Estimated by a model fitted to DFT

We ran surrogate r2SCAN+rVV10 on a film of tetragonal BaNb4O6(001) on α-Pt2Si(100) and found that its ideal work of separation is 1.33 J m⁻².
When a film of cubic Laves phase YNi2(100) on cubic Rb2PtCl6(111) is calculated with surrogate r2SCAN+rVV10 (remark: this method failed a lab check: work of separation), the ideal work of separation is 2 J m⁻².